Estimated by a model fitted to DFT

ML-r2SCAN+rVV10 gives CaF2-type NiSi₂(110)/orthorhombic Ni₃B(001) a work per unit area to separate the interface into two free surfaces of 3.88 J m-2.

ML-r2SCAN+rVV10 predicts that anti-ThCr2Si2-type Gd₂BiO₂(103)/orthorhombic CuSbS₂(001) (remark: this method failed a lab check: work of separation) has a work per unit area to separate the interface into two free surfaces of 1.08 J m-2.

ML-r2SCAN+rVV10 predicts that Ru(0001) on Al-ended Ta2AlC(0001) (211 MAX structure) (remark: this method has passed no lab check, and failed one on pairs that react) has a reversible work per unit area to separate the interface into two free surfaces of 4.69 J m-2.

ML-r2SCAN+rVV10 gives rhombohedral MoB₂(10-14)/hexagonal Cd(0001) a work per unit area to separate the interface into two free surfaces of 1.78 J m-2.